# Approximate values from a learned model for known or invented materials

Compound, Symmetry, Theory, Remark, Result
K3Ga7In3S15, Ima2, ML-DFT-r2SCAN, -, estimated E_gap 0.47 eV
"a-Mo-B (13 at.% B, balance Mo)", -, ML-DFT-r2SCAN, a learned potential made the glass, E_form 0.22 eV/atom
VMo3Si4, Im-3m, ML-DFT-r2SCAN, -, modulus of rigidity 101 GPa
junction between GaSb0.3125As0.6875 and In0.375Al0.625As0.6875Sb0.3125 on InP(001), -, ML-HSE06 + spin-orbit coupling, this method failed a lab check, valence band lineup (GaAs0.6875Sb0.3125 measured from In0.375Al0.625As0.6875Sb0.3125) 0.25 eV